Learned estimates of DFT results for real and hypothetical materials

Q: What does ML-r2SCAN+rVV10 give for Hg3Ga3Ca12Se19 [No. 15]?
A: The effective mass of electrons is 1.2 m_0.

Task: estimate the ML-r2SCAN+rVV10 result for BeHg3S4 (101) [No. 121] (from the bulk band edges).
Answer: ionisation energy 6.1 eV

Q: What does ML-r2SCAN+rVV10 give for cubic NiAl(110)/hexagonal Ti2GaC(0001) (remark: this method failed a lab check)?
A: The work of separation W_sep is 4.2 J m⁻².

Q: What does ML-DFT (r2SCAN) give for Cu2CdSiSe2S2 [C2]?
A: The estimated band-gap energy is 1.1 eV.

Task: estimate the ML-DFT (r2SCAN) result for AgLaCaOS2 (001) [No. 62].
Answer: ionisation energy 4.7 eV

Q: What does ML-r2SCAN+U on a learned potential's paths give for O vacancy (V_O) diffusion in CaLaO3 [No. 14] (ion charge: -2, path: the easiest)?
A: The migration barrier is 0.7 eV.

Task: estimate the ML-hybrid DFT (HSE06) result for melt-quenched amorphous Y-doped La2O3 (16 cation % Y) (remark: a learned potential made the glass).
Answer: estimated band gap E_g including band-tail states 4.6 eV

Q: What does ML-r2SCAN+rVV10 with HSE06 band edges give for interstitial H in Cs4CdGa12Sb6P4 [I-43m] (remark: further charges may be stable)?
A: The (+/0) defect level above the top of the valence band is 0.8 eV.

Task: estimate the ML-r2SCAN+rVV10 result for Cs2ScRbCl6 [No. 148].
Answer: hole mass 7 m_0

Q: What does ML-r2SCAN with hybrid band edges give for the 4H-SiC/a-Hf0.8Mg0.2O1.1N0.47 interface (remark: a learned potential made the glass; this method failed a lab check)?
A: The electron barrier height is 0.2 eV.

Task: estimate the ML-DFT (r2SCAN) result for ScRhNbTi [No. 8].
Answer: B_0 138 GPa

Q: What does ML-DFT (r2SCAN) give for the (100) surface of Sc3As [P42/n]?
A: The E_surf is 1.3 J m⁻².

Task: estimate the ML-r2SCAN+rVV10 with HSE06 band edges result for I4/mmm Rb2HgO2(001) on F-43m LiAlGe(110).
Answer: valence band lineup (film measured from the substrate) -0.8 eV

Task: estimate the ML-r2SCAN+rVV10 result for ZnEuCdS3 [No. 63].
Answer: bare plasma frequency ω_pl 0.5 eV

Q: What does ML-DFT (r2SCAN) give for a dilute Si solute in Ca [Im-3m]?
A: The ΔH_sol (elemental solute reference) is -0.4 eV.

Task: estimate the ML-r2SCAN+rVV10 with HSE06 band edges result for the tetragonal ScPO4(100)/hexagonal ScAl3C3(0001) heterointerface.
Answer: valence band lineup (film measured from the substrate) -5.7 eV

Task: estimate the ML-hybrid DFT (HSE06) result for amorphous Sb79Mg21 oxide (remark: a learned potential made the glass).
Answer: estimated band gap E_g including band-tail states 3.6 eV

Task: estimate the ML-hybrid DFT (HSE06) result for the Ti vacancy (V_Ti) in Ti3AlN5 [No. 82] (remark: further charges may be stable).
Answer: (0/-) defect level above the top of the valence band 1.2 eV

Q: What does ML-HSE06 + SOC give for an In0.6875Ga0.3125As0.5625P0.4375/Al0.4375Ga0.5625As heterostructure on a (110) ZnSe substrate (remark: this method failed a lab check)?
A: The valence band lineup (first layer measured from the second layer) is 0.3 eV.

Task: estimate the ML-r2SCAN+U result for Co4Ga3Ac4Sb4O21 [No. 5].
Answer: B_0 117 GPa

Q: What does ML-DFT (r2SCAN) give for Ni4Fe5Zn49Sc14 (010) [No. 14]?
A: The work function φ is 4.1 eV.

Task: estimate the ML-r2SCAN+rVV10 result for TaC(100)/1L PbI2.
Answer: work of adhesion W_adh for rigid separation 0.4 J m⁻²

Task: estimate the ML model of the study of adsorption in HSE06 (starting from r2SCAN+rVV10's structures) result for YCaTeSe (11-20) [No. 160].
Answer: H adsorption energy (HSE06) -0.6 eV

Task: estimate the ML-r2SCAN+rVV10 result for Ca3Nb6Te11 [I4/mmm] (remark: without LO-TO splitting).
Answer: highest Γ-point phonon frequency 256 cm-1

Q: What does ML-r2SCAN+rVV10 with HSE06 band edges give for O on Te's site in CuAlP2Te6 [R3] (in the growth that favours it most) (remark: further charges may be stable)?
A: The ΔH_f (E_F = E_VBM + E_g/2) is 2.1 eV.

Q: What does ML-DFT (r2SCAN) give for Al2Ni6Hf3 [No. 229]?
A: The room-temperature resistivity is 68 uOhm cm.

Task: estimate the ML-DFT (r2SCAN) result for a single gallium impurity atom in aluminum [No. 229].
Answer: ΔH_sol (elemental solute reference) 0.3 eV

Q: What does ML-DFT (r2SCAN) give for melt-quenched amorphous hafnium magnesium aluminum oxide (Mg/(Hf+Mg+Al) = 0.23, Al/(Hf+Mg+Al) = 0.03) (remark: a learned potential made the glass)?
A: The ε_s is 18.

Q: What does ML-r2SCAN, without spin-orbit coupling, over all directions give for FeCuTeSe [No. 25]?
A: The effective mass of electrons is 2.7 m_0.

Task: estimate the ML model of the study of adsorption in HSE06+D4 (starting from r2SCAN's structures) result for the (105) surface of TbFe4Al8 [I4/mmm].
Answer: adsorption energy E_ads of OH calculated using HSE06 with the D4 dispersion correction -1.6 eV

Q: What does ML-r2SCAN+rVV10 with HSE06 band edges give for cubic Ir3Ge7(110)/cubic InAs(100) (remark: this method failed a lab check)?
A: The electron injection barrier is -0.2 eV.

Task: estimate the ML-r2SCAN+U result for ZrCaN2O7 [No. 5].
Answer: hole mass 4 m_0